Read every value below as a machine-learned estimate of what the stated method would give, not as a calculation or measurement. Some random noise has been added.

Evaluating the pair dissociation energy (energy needed to split the neutral pair into isolated neutral defects) for a single cobalt adatom immediately neighbouring an added cobalt atom on top of the layer in WSe2 monolayer with ML-estimated DFT-HSE06 gives 2.6 eV.
Method: ML-estimated DFT-HSE06; property: binding energy of the complex (neutral defects, positive means attraction); structure: Br on Te's site next to P on Te's site in ZnTe (F-43m); value: about 1.67 eV.
Property: pair binding energy (isolated defects minus complex) for neutral defects; system: interstitial C next to interstitial Zn in alpha-quartz GeO2 (P3121); ML-estimated DFT-HSE06 value: 2.97 eV.
Modelling the (Cd(Zn) + La(Zn)) complex in ZnTe with ML-estimated DFT-HSE06, one finds that the binding energy E_b for neutral pair from neutral constituents (isolated defects minus complex) is 0.6 eV.
Question: For the Ta-C pair (Ta(i)–C(As)) in CuAu-I ordered InGaAs2 (P-4m2, ordered alloy structure), what is the binding energy (positive if they attract) (between neutral defects) in ML-estimated DFT-HSE06? Answer: 1.7 eV.
Evaluating the binding energy (positive if they attract) (between neutral defects) for the Mg_Ge–Si_Ge pair in rutile GeO2 (No. 136) with ML-estimated DFT-HSE06 gives about 0.8 eV.
The complex binding energy for neutral pair from neutral constituents (energy released on pairing) obtained with ML-estimated DFT-HSE06 for Mn on In's site next to P on Ga's site in InGaZnO4 (P2/m, an ordered alloy) is about 0.84 eV.
In the ML-estimated DFT-HSE06 description of the 1NN complex of beryllium at a site normally held by Te with one silicon atom in place of a host Mo atom in MoTe2 monolayer, the neutral-pair binding energy (positive when the pair is more stable than its separate neutral parts) is 1.7 eV.
